# A fitted model's guesses for possibly hypothetical materials (not simulated directly)

Crystal & Space group & System & Method & Result \\
\hline
Ac$_3$BSe$_6$ & #36 & - & ML-GW (G0W0@r²SCAN) & estimated direct gap E$_g$^dir 3.16 eV \\
Ba$_3$In$_2$Ir & #217 & - & ML-r2SCAN & θ$_{Debye}$ 135 K \\
HHf$_3$K$_2$N$_3$O$_3$ & #63 & - & ML-r2SCAN & elastic constant C$_{11}$ 219 GPa \\
ThI3F & C2/m & - & ML-r²SCAN+rVV10 shifted to the HSE06 gap & Δn at 589 nm 0.209 \\
AsCoGaNi & #47 & - & ML-r2SCAN & ε″ (interband, 2 eV) 18.9 \\
Ir$_9$Nb$_{11}$Se$_4$ & #12 & - & ML-r2SCAN & cohesive energy 6.71 eV/atom \\
O$_6$Se$_2$Sn & #205 & - & ML-r2SCAN & θ$_{Debye}$ 315 K \\
GaOZn$_2$ & #59 & - & ML-r2SCAN & DOS(E$_F$) 0.126 per eV per atom \\
Nb$_2$O$_8$RbTa & #65 & - & ML-HSE06 & estimated direct gap E$_g$^dir 3.80 eV \\
As$_2$F$_{12}$Rb & #2 & - & ML-r²SCAN+rVV10 & phonon band centre 326 cm⁻¹ \\
In0.1875Al0.0625Ga0.75As/Ge on GaAs(001) & - & - & ML-HSE06 + SOC & estimated bandgap of Ge 0.72 eV \\
Sr3Mn2WO9 & P-3m1 & (0001) surface & ML-r2SCAN & mean tensile surface stress (τ$_{11}$ + τ$_{22}$)/2 -0.88 N/m \\
BF$_4$H$_3$O & #2 & - & ML-r²SCAN+rVV10 shifted to the HSE06 gap & V$_d$ 130 \\
Au4Pt4Te & I4/mmm & - & ML-r2SCAN & volume-normalised absorption cross-section of a small spherical particle in water over 400–700 nm 15.4 μm²/μm³ \\
CuPd$_4$Rh & #10 & - & ML-r²SCAN+rVV10 & elastic constant C$_{33}$ 291 GPa \\
Ag$_3$NbS$_4$ & #31 & - & ML-r2SCAN & total magnetic moment per atom 0.000 μB per atom \\